Estimated by a model fitted to DFT

Compound; Theory; Remark; Work of separation [J/m²]
Al(111) on Ta2C(01−12) (anti-CdI2 structure); ML-estimated r²SCAN+rVV10; this method has passed no lab check, and failed one on pairs that react; 3.44
MoC (10-11) [P-6m2] on PdTe (0001) [P6_3/mmc]; ML-estimated r²SCAN+rVV10; -; 2.96
Os (10-11) [P6_3/mmc] on CoGe2 (201) [Cmce]; ML-estimated r²SCAN+rVV10; -; 4.1
Ti2AlN (0001) [P6_3/mmc] on HfW2 (110) [Fd-3m]; ML-estimated r²SCAN+rVV10; -; 4.46
SiS2 (100) [Ibam] on InSe (0001) [P6_3/mmc]; ML-estimated r²SCAN+rVV10; -; 0.14
PdTe (10-10) [P6_3/mmc] on WC (10-10) [P-6m2]; ML-estimated r²SCAN+rVV10; -; 1.79
Tl (10-11) [P6_3/mmc] on V3B4 (001) [Immm]; ML-estimated r²SCAN+rVV10; -; 2.24
CuS2 (100) [Pa-3] on HoS (100) [Fm-3m]; ML-estimated r²SCAN+rVV10; -; 1.64
Pd3Sn (100) [Pm-3m] on Nb (111) [Im-3m]; ML-estimated r²SCAN+rVV10; -; 4.4
Ru (10-10) [P6_3/mmc] on Nb2O5 (100) [C2/c]; ML-estimated r²SCAN+rVV10; this method failed a lab check: work of separation; 1.69
Ir(001) on YAlO3(001) (orthorhombic perovskite structure); ML-estimated r²SCAN+rVV10; this method failed a lab check: a work of adhesion's change between two substrates; 1.91
P63/mmc Zr(0001) on P21/c LaTaO4(100); ML-estimated r²SCAN+rVV10; this method failed a lab check: work of separation; 1.6
CuZn (110) deposited on HfSiO4 (100); ML-estimated r²SCAN+rVV10; this method failed a lab check: a work of adhesion's change between two substrates; 0.82
NiSi2 (111) [Fm-3m] on NbGe2 (10-10) [P6_222]; ML-estimated r²SCAN+rVV10; -; 2.44
Mo5Si3 (110) [I4/mcm] on LiPb (01-12) [R-3m]; ML-estimated r²SCAN+rVV10; -; 1.98
CoPt (100) [P4/mmm] on Y2BiO2 (103) [I4/mmm]; ML-estimated r²SCAN+rVV10; -; 2.17